{"formula": "amorphous Ge0.51Zr0.49O2", "xc": "ML-r2SCAN with HSE06's shift", "remark": "a learned potential made the glass; this method failed a lab check", "predicted optical gap E_opt from Tauc extrapolation [eV]": 5.1}
{"formula": "amorphous Sb46Te30S24", "xc": "ML-r2SCAN with HSE06's shift", "remark": "a learned potential made the glass; this method failed a lab check", "predicted optical gap E_opt from Tauc extrapolation [eV]": 0.8}
{"formula": "amorphous Co46Al30Hf24 oxide", "xc": "ML-r2SCAN with HSE06's shift", "remark": "a learned potential made the glass; this method failed a lab check", "predicted optical gap E_opt from Tauc extrapolation [eV]": 4.2}
{"formula": "amorphous Si59Al41 oxynitride with 33% N", "xc": "ML-r2SCAN with HSE06's shift", "remark": "a learned potential made the glass; this method failed a lab check", "predicted optical gap E_opt from Tauc extrapolation [eV]": 5.4}
{"formula": "amorphous Al0.41Si0.39La0.2O0.68N0.68", "xc": "ML-r2SCAN with HSE06's shift", "remark": "a learned potential made the glass; this method failed a lab check", "predicted optical gap E_opt from Tauc extrapolation [eV]": 4.5}
{"formula": "amorphous Cu63Bi37 oxide", "xc": "ML-r2SCAN with HSE06's shift", "remark": "a learned potential made the glass; this method failed a lab check", "predicted optical gap E_opt from Tauc extrapolation [eV]": 3.1}
{"formula": "amorphous As27Te60S13", "xc": "ML-r2SCAN with HSE06's shift", "remark": "a learned potential made the glass; this method failed a lab check", "predicted optical gap E_opt from Tauc extrapolation [eV]": 0.7}
{"formula": "amorphous TiO2-Al2O3-Ga2O3 (17.6 mol% Al2O3 and 17.6 mol% Ga2O3, balance TiO2)", "xc": "ML-r2SCAN with HSE06's shift", "remark": "a learned potential made the glass; this method failed a lab check", "predicted optical gap E_opt from Tauc extrapolation [eV]": 4.2}
{"formula": "amorphous Bi76Cu12Sr12 oxide", "xc": "ML-r2SCAN with HSE06's shift", "remark": "a learned potential made the glass; this method failed a lab check", "predicted optical gap E_opt from Tauc extrapolation [eV]": 2.9}
{"formula": "amorphous SiO2-ZrO2-B2O3 (34.8 mol% ZrO2 and 8.7 mol% B2O3, balance SiO2)", "xc": "ML-r2SCAN with HSE06's shift", "remark": "a learned potential made the glass; this method failed a lab check", "predicted optical gap E_opt from Tauc extrapolation [eV]": 5.8}
{"formula": "amorphous Zn48S21Te16Se15", "xc": "ML-r2SCAN with HSE06's shift", "remark": "a learned potential made the glass; this method failed a lab check", "predicted optical gap E_opt from Tauc extrapolation [eV]": 1.8}
{"formula": "amorphous Al91Zr9 oxynitride with 26% N", "xc": "ML-r2SCAN with HSE06's shift", "remark": "a learned potential made the glass; this method failed a lab check", "predicted optical gap E_opt from Tauc extrapolation [eV]": 4.4}